{"compound": "In2FeCoIr2Ga2", "space_group": "P-4m2", "method": "ML-r2SCAN meta-GGA", "estimated band gap [eV]": 0.00}